Surrogate-model predictions

We ran ML-r2SCAN+rVV10 on dihafnium sulfide (0001) covered by titanium carbide (100) and found that its W_sep is 3.78 J/m^2.

When the platinum(001)/nickel monosilicide (111) interface is calculated with ML-r2SCAN+rVV10 (remark: this method has passed no lab check, and failed one on pairs that react), the W_sep is 4.38 J/m^2.

When zinc telluride (110) covered by VTc(100) is calculated with ML-r2SCAN+rVV10 (remark: this method failed a lab check: work of separation), the W_sep is 2.26 J/m^2.

We ran ML-r2SCAN+rVV10 on niobium tetratelluride (111) covered by hexagonal cobalt(10-10) and found that its W_sep is 1.93 J/m^2.

We ran ML-r2SCAN+rVV10 on mercury polonide (110) covered by PtAl(110) and found that its W_sep is 1.91 J/m^2.

When Cmcm HfSi2(010) on P63/mmc GaS(0001) is calculated with ML-r2SCAN+rVV10 (remark: this method failed a lab check: work of separation), the W_sep is 0.91 J/m^2.

We ran ML-r2SCAN+rVV10 on zirconium dodecaboride (100) covered by titanium(III) oxide (01-12) and found that its W_sep is 2.81 J/m^2.

When molybdenum mononitride (10-11) covered by molybdenum(110) is calculated with ML-r2SCAN+rVV10, the W_sep is 4.27 J/m^2.

When copper tantalum telluride (100) covered by Sr2Nb5O9(001) is calculated with ML-r2SCAN+rVV10 (remark: this method failed a lab check: work of separation), the W_sep is 1.11 J/m^2.

We ran ML-r2SCAN+rVV10 on sodium nitrate (0001) covered by Zr2InN(0001) (remark: this method failed a lab check: work of separation) and found that its W_sep is 4.1 J/m^2.

When Sr2Ru3O10(100) covered by TaIr3(111) is calculated with ML-r2SCAN+rVV10, the W_sep is 2.1 J/m^2.

When zirconium pentatelluride (010) covered by Sc5Ge3(0001) is calculated with ML-r2SCAN+rVV10, the W_sep is 1.87 J/m^2.

When V3S(101) covered by tetragonal molybdenum dioxide (100) is calculated with ML-r2SCAN+rVV10, the W_sep is 3.16 J/m^2.

We ran ML-r2SCAN+rVV10 on Ni5Ge3(110) covered by lutetium(10-11) and found that its W_sep is 3.8 J/m^2.

When molybdenum phosphide (10-11) covered by LaCd(100) is calculated with ML-r2SCAN+rVV10, the W_sep is 2.93 J/m^2.

When P4/mmm K2PtCl4(111) on P63mc GaN(10-10) is calculated with ML-r2SCAN+rVV10, the W_sep is 0.46 J/m^2.

When NbRu(111) covered by Ta2GaC(0001) is calculated with ML-r2SCAN+rVV10, the W_sep is 5.18 J/m^2.

When antimony telluride (0001) covered by palladium(111) is calculated with ML-r2SCAN+rVV10 (remark: this method failed a lab check: work of separation), the W_sep is 1.75 J/m^2.

We ran ML-r2SCAN+rVV10 on ScPtSb(110) covered by palladium sulfide (101) and found that its W_sep is 2.28 J/m^2.

We ran ML-r2SCAN+rVV10 on Im-3m Li(110) on Fm-3m K2SnCl6(110) (remark: this method failed a lab check: work of separation) and found that its W_sep is 2.15 J/m^2.

When R-3m LiPb(11-20) on Fm-3m PbS(110) is calculated with ML-r2SCAN+rVV10 (remark: this method failed a lab check: work of separation), the W_sep is 0.82 J/m^2.

We ran ML-r2SCAN+rVV10 on iridium oxide (100) covered by tantalum monoboride (001) and found that its W_sep is 4.91 J/m^2.

We ran ML-r2SCAN+rVV10 on Ba2ZrO4(001) covered by triiron aluminide (110) (remark: this method failed a lab check: work of separation) and found that its W_sep is 0.98 J/m^2.

When HfPdSn(100) covered by bismuth oxybromide (001) is calculated with ML-r2SCAN+rVV10, the W_sep is 0.68 J/m^2.